# Learned estimates of DFT results

Compound	Space group	System	Theory	Remark	Result
a-Mo0.58Fe0.42	-	-	ML-r2SCAN meta-GGA	a learned potential made the glass; the modulus is about 15% above a fully relaxed glass's	Young's modulus 155 GPa
LaScRh2	P4/mmm	-	ML-r2SCAN meta-GGA	-	Drude plasma frequency 4.47 eV
K2LiN	C2	-	ML-r2SCAN meta-GGA	-	ΔHf -0.10 eV per atom
Zn2NiTeO6	C2/c	-	ML-r2SCAN+U	-	estimated band gap Eg 1.78 eV
Mg4Ag8SnGe3Se16	I-42m	-	ML-r2SCAN+rVV10	-	average lattice thermal conductivity κL at 300 K without isotope scattering (Boltzmann transport equation, r2SCAN) 0.39 W/(m·K)
Sr4Ca3Al	Pmm2	-	ML-r2SCAN meta-GGA	-	Drude plasma frequency 2.23 eV
(112) Ca5Sb3Cl surface	I4/mcm	-	ML-r2SCAN+rVV10	-	specific surface energy 0.69 J/m^2
Fm-3m GeTe(111) covered by R-3m Sb2Te2Se(0001)	-	-	ML-r2SCAN+rVV10 with HSE06 band edges	-	valence band offset of Sb2Te2Se with respect to GeTe -0.55 eV
KCrTeO6	Cmm2	-	ML-r2SCAN meta-GGA	-	estimated band gap Eg 0.61 eV
LaPO4 deposited on SiGe	-	-	ML-r2SCAN with hybrid band edges	a learned potential made the glass; this method failed a lab check	electron tunneling barrier 3.45 eV
P4132 Mo3Al2C(100)/Fm-3m CaS(100) interface	-	-	ML-r2SCAN+rVV10	this method failed a lab check	W_sep 1.37 J/m^2
junction between YScO3 and CaHfxSn1−xO3 (x = 0.25), coherently strained to (001)-oriented LSAT	-	-	an ML model of a dielectric-dependent hybrid + SOC	this method failed a lab check	conduction band offset of CaHf0.25Sn0.75O3 with respect to YScO3 -1.69 eV
AgFeSi2O6	C2/c	(010) surface	ML-r2SCAN+U	-	ionization potential 6.42 eV
YGa0.25Sc0.75O3/SrZr0.5Sn0.5O3 on LaIn0.5Lu0.5O3(001)	-	-	an ML model of a dielectric-dependent hybrid + SOC	this method failed a lab check	conduction band offset of SrZr0.5Sn0.5O3 with respect to YGa0.25Sc0.75O3 -0.17 eV
MgRhCd	Cmcm	-	ML-r2SCAN meta-GGA	-	Drude plasma frequency 5.01 eV
Co(ITe3)2·4H2O	P21/c	-	ML-r2SCAN+rVV10	-	hole effective mass 1.29 mₑ
melt-quenched amorphous Se-Sb-Ti (25 at.% Sb and 25 at.% Ti, balance Se)	-	-	ML-r2SCAN with HSE06's shift	a learned potential made the glass; this method failed a lab check	estimated optical band gap (Tauc) 1.38 eV
C8H9N5O2S	P-1	-	ML-HSE06 hybrid DFT	-	estimated band gap Eg 3.67 eV
LaNi5Al7	P-3	-	ML-r2SCAN meta-GGA	-	ΔHf -0.59 eV per atom
Sm3AgSiTe7	P3	-	ML-r2SCAN meta-GGA	-	effective mass of electrons 0.60 mₑ
HfNi2	P6/mmm	(10-11) surface	ML-RPBE	-	DFT-RPBE adsorption energy E_ads of N -1.15 eV
Co2OsO4	Imma	V_O⁰, O-rich	ML-r2SCAN meta-GGA	-	defect formation enthalpy ΔHf 3.74 eV
MnInF5	C2/c	-	ML-r2SCAN+U	-	effective mass of electrons 0.55 mₑ
melt-quenched amorphous silicon lanthanum yttrium oxynitride (Si0.54La0.42Y0.04O1.098N0.448)	-	-	an ML model of a learned potential	-	mass density 4.62 g/cc
Sr2Pd3Sn5	Ibam	-	ML-r2SCAN meta-GGA	-	G 24.9 GPa
CuP	F-43m	-	ML-r2SCAN meta-GGA	-	ΔHf 0.09 eV per atom
Bi	R-3m	dilute Ba solute	ML-r2SCAN+rVV10	-	solution enthalpy referenced to the pure solute element -1.31 eV
1L-MoS2/ZrC(100) interface	-	-	ML-r2SCAN+rVV10 with HSE06 band edges	this method failed a lab check	φBn 0.17 eV
Immm K2PtS2(001)/I-42d AgInSe2(101) interface	-	-	ML-r2SCAN+rVV10	this method failed a lab check	W_sep 0.39 J/m^2
Rb2Cd2Se2S	C2/m	-	ML-r2SCAN meta-GGA	-	compression modulus 23.3 GPa
(111) TiMoRu surface	Cmcm	-	ML-r2SCAN+rVV10	-	electron work function 4.21 eV
PdPb2 on InAs(110)	-	-	ML-r2SCAN meta-GGA	-	interfacial energy 0.55 J/m^2